Learned estimates of DFT results (not first-principles results).

## tetragonal AgAlSe2 (101)/tetragonal CdZnTe2 (112) [zincblende (110)]
ML-r²SCAN+rVV10 with HSE06 band edges results
Ev(AgAlSe2) - Ev(CdZnTe2): -0.67 eV

## orthorhombic Ba2PdF6 (100)/cubic BaSnO3 (100), coincidence cell 2
ML-r²SCAN+rVV10 with HSE06 band edges results
Ev(Ba2PdF6) - Ev(BaSnO3): 0.03 eV

## cubic Ar (100)/cubic BaO (100)
ML-r²SCAN+rVV10 with HSE06 band edges results
Ev(Ar) - Ev(BaO): -6.70 eV

## Fm-3m PbS(110) on Pm-3m BaSnO3(110), fit 4
ML-r²SCAN+rVV10 with HSE06 band edges results
Ev(PbS) - Ev(BaSnO3): 2.67 eV

## orthorhombic Bi2Al4O9 (100)/triclinic Te3SeO8 (001)
ML-r²SCAN+rVV10 with HSE06 band edges results
Ev(Bi2Al4O9) - Ev(Te3SeO8): 0.98 eV

## Fm-3m Cs2SnCl6(111) on Pmc21 AlInN2(110) [wurtzite (10-10)], fit 2
ML-r²SCAN+rVV10 with HSE06 band edges results
Ev(Cs2SnCl6) - Ev(AlInN2): -2.61 eV

## orthorhombic LaYO3 (100)/cubic Li2Se (110)
ML-r²SCAN+rVV10 with HSE06 band edges results
Ev(LaYO3) - Ev(Li2Se): -1.34 eV

## monoclinic Cu2GeS3 (010)/hexagonal Na3P (0001)
ML-r²SCAN+rVV10 with HSE06 band edges results
Ev(Cu2GeS3) - Ev(Na3P): -0.36 eV